{"formula": "LiMg₃Ge₁₂Rh₁₆", "sg": "I-4m2", "xc": "ML-r2SCAN", "energy of the lowest-lying plasmon [eV]": 19.7}
{"formula": "V₆GeAs", "sg": "Pm-3", "xc": "ML-r2SCAN", "energy of the lowest-lying plasmon [eV]": 21.1}
{"formula": "NdPtGa3", "sg": "I-4m2", "xc": "ML-r2SCAN", "energy of the lowest-lying plasmon [eV]": 14.1}
{"formula": "Zn₃CuTi₂", "sg": "P6₃/mmc", "xc": "ML-r2SCAN", "energy of the lowest-lying plasmon [eV]": 14.6}
{"formula": "In₂Ag₁₅Ca₂", "sg": "R-3m", "xc": "ML-r2SCAN", "energy of the lowest-lying plasmon [eV]": 7.5}
{"formula": "TiS", "sg": "P-3m1", "xc": "ML-r2SCAN+rVV10", "energy of the lowest-lying plasmon [eV]": 19.6}
{"formula": "RhPt₃Zn₄V₂₄", "sg": "Pnma", "xc": "ML-r2SCAN", "energy of the lowest-lying plasmon [eV]": 15.8}
{"formula": "AuZn₂AlMg₈Ca₅", "sg": "P4/mmm", "xc": "ML-r2SCAN", "energy of the lowest-lying plasmon [eV]": 10.6}
{"formula": "Li₂PtSr₃", "sg": "Cmmm", "xc": "ML-r2SCAN", "energy of the lowest-lying plasmon [eV]": 7.2}
{"formula": "Hf7Nb21Al5Zn7Pd2", "sg": "P31m", "xc": "ML-r2SCAN", "energy of the lowest-lying plasmon [eV]": 18.2}
{"formula": "Sr8La6Zn18In8Pt9", "sg": "P4/mmm", "xc": "ML-r2SCAN", "energy of the lowest-lying plasmon [eV]": 11.8}
{"formula": "Sc3Ti2C4", "sg": "C2/m", "xc": "ML-r2SCAN", "energy of the lowest-lying plasmon [eV]": 13.9}